Machine-learning estimates, not calculations

wurtzite AlN (space group P63mc), Ba on Al's site next to P on Al's site | ML-estimated HSE | binding energy (positive if they attract) (Ba_Al(0) + P_Al(+2) → Ba_Al–P_Al(+2)) 0.88 eV